compound & space group & theory & electronic dielectric constant \\
\hline
BaCaCr2O8 & P-3m1 & ML-DFT-HSE06 & 3.02 \\
Zn(NH$_{2}$)F & I4mm & ML-DFT-r2SCAN & 2.39 \\